Machine-learning estimates, not calculations

ordered Hf0.5Zr0.5O2 (Pc), iron hopping between interstitial positions, ordered ferroelectric, q=+1 by estimated HSE06 -> migration barrier 1.95 eV
cubic diamond (C), hydrogen interstitial next to a lithium interstitial (H_i–Li_i) by ML-estimated HSE06 -> binding energy (positive if they attract) (H_i(+1) + Li_i(+1) → H_i–Li_i(+2)) -0.36 eV
wurtzite GaN (P6_3mc), fluorine interstitial next to a native gallium interstitial (F_i–Ga_i) by estimated HSE06 (remark: shallow levels aren't counted) -> transition level below conduction band (+2/0) 0.63 eV
corundum (Al2O3), substitutional tantalum on the aluminum site next to a chromium interstitial (Ta_Al–Cr_i) by surrogate HSE06 (remark: shallow levels aren't counted) -> transition level above valence band (+1/0) 5.74 eV
hexagonal GeO2, substitutional gallium on the germanium site next to substitutional strontium on the germanium site (GaGe–SrGe) by ML-predicted HSE06 (remark: shallow levels aren't counted) -> transition level above valence band (-2/-3) 3.98 eV
β-Si3N4 (P63/m), Fe on Si's site next to interstitial H by estimated HSE06 -> binding energy (positive if they attract) (Fermi level at mid-gap) 1.09 eV
beta-Ga2O3, substitutional sulfur on the oxygen site next to a cobalt interstitial (S_O–Co_i) by surrogate HSE06 (remark: shallow levels aren't counted) -> transition level above valence band (+2/+1) 2.54 eV
wurtzite ZnO (P6_3mc), substitutional magnesium on the zinc site next to a nickel interstitial (Mg_Zn–Ni_i) by ML-estimated HSE06 (remark: shallow levels aren't counted) -> transition level above valence band (+1/0) 2.26 eV
monoclinic HfO2, substitutional tantalum on the hafnium site next to a cobalt interstitial (Ta_Hf–Co_i) by estimated HSE06 -> binding energy (positive if they attract) (Fermi level at mid-gap) -0.13 eV
wurtzite AlN (P6_3mc), substitutional chlorine on the nitrogen site next to substitutional niobium on the aluminum site (ClN–NbAl) by estimated HSE06 (remark: shallow levels aren't counted) -> transition level above valence band (+2/+1) 3.97 eV
baddeleyite (ZrO2), substitutional arsenic on the oxygen site next to a fluorine interstitial (As_O–F_i) by estimated HSE06 (remark: shallow levels aren't counted) -> transition level above valence band (+1/0) 2.5 eV
α-quartz SiO2 (P3_221), oxygen monovacancy next to a sodium interstitial (V_O–Na_i) by ML-predicted HSE06 (remark: shallow levels aren't counted) -> transition level above valence band (+3/+1) 1.65 eV
cubic GaAs, substitutional oxygen on the arsenic site next to a nitrogen interstitial (O_As–N_i) by ML-HSE06 (remark: shallow levels aren't counted) -> transition level above valence band (+1/0) 0.02 eV
In2O3 (Ia-3), H migration by the interstitial mechanism, bixbyite, charge +1 by surrogate r2SCAN -> migration barrier 0.97 eV
cubic CaF2, native fluorine interstitial next to a nickel interstitial (F_i–Ni_i) by surrogate HSE06 (remark: shallow levels aren't counted) -> transition level above valence band (+2/+1) 1.72 eV
bixbyite Sc2O3, scandium divacancy (VSc–VSc) by ML-predicted HSE06 -> binding energy (positive if they attract) (v_Sc(-3) + v_Sc(-3) → v_Sc–v_Sc(-6)) -1.78 eV